# ML estimates for possibly hypothetical materials

Compound; Symmetry; Method; Imaginary dielectric function ε2 (interband only) at 5 eV
tetragonal La4Sn2N; I4_1/amd; ML-r2SCAN; 7.95
monoclinic Ca8Pt2Au; Cm; ML-r2SCAN; 3.97
monoclinic YPdZn2; P2_1/m; ML-r2SCAN; 6.19
Rb2ZnCd17Pt5Rh4; P-31m; ML-r2SCAN; 4.05
orthorhombic La3Pt2Al; Pmma; ML-r2SCAN; 8.46
tetragonal La2Pt6SiSn; I4mm; ML-r2SCAN; 7.33
monoclinic PtLuGe; Cm; ML-r2SCAN; 9.4
tetragonal Y2CoTa; P4/mmm; ML-r2SCAN; 7.65
YRhCu2Ga; Imm2; ML-r2SCAN; 5.99
monoclinic SrMg2Ga4Fe2GeRh; Cm; ML-r2SCAN; 7.81
triclinic NiPd2Pb12; P-1; ML-r2SCAN; 4.68
orthorhombic Mg2Cu7Sc2; Imm2; ML-r2SCAN; 6.08
V5ZnCdFe5; P4/mmm; ML-r2SCAN; 8.37
BaYNi3Ge4Ir; Pmn21; ML-r2SCAN; 8.16
monoclinic La3Au7As4; C2/m; ML-r2SCAN; 7.81
Zn4RuRh3; Pmmm; ML-r2SCAN; 5.33
orthorhombic Y3IrAg2; Cmmm; ML-r2SCAN; 7.57
orthorhombic Sc6IrCu2; Immm; ML-r2SCAN; 7.24
monoclinic AuTl2S; C2/m; ML-r2SCAN; 7.19
tetragonal CaTiB12; P4/mmm; ML-r2SCAN; 8.8
Ni3Ir; Imm2; ML-r2SCAN; 5.81
tetragonal SrAu2ZnSi; I-4m2; ML-r2SCAN; 5.31
Ti4WRh5; P4/mmm; ML-r2SCAN; 12.9
tetragonal LaAg3Tl; I4mm; ML-r2SCAN; 5.92
hexagonal Ni2Ta9Se6; P-62m; ML-r2SCAN; 10.5
orthorhombic PtZr2PdCu2Ga3; Amm2; ML-r2SCAN; 10.2
Ca3TaAl4; P4/mmm; ML-r2SCAN; 5.10
Y2Zn2Hf; P4/mbm; ML-r2SCAN; 6.43
tetragonal Ta2Zn3AgGe4; P-4m2; ML-r2SCAN; 12.2
trigonal Li16Zn5Te7Pd35Se; P-3m1; ML-r2SCAN; 5.33
triclinic Mg5Ga6; P1; ML-r2SCAN; 2.59
tetragonal LaLi2Ga2; I4/mmm; ML-r2SCAN; 7.65